Output of a DFT surrogate for known or invented materials (not first-principles results):

With ML-r2SCAN+rVV10, we obtain for a neutral sulfur-site vacancy in orthorhombic InSbS3 in No. 62 (sulfur-rich environment) a formation energy of 2.1 eV.
With ML-r2SCAN meta-GGA, we obtain for a neutral nickel-site vacancy in cubic Sr6Rh7Ni4 in No. 229 (nickel-rich environment) a formation energy of 0.3 eV.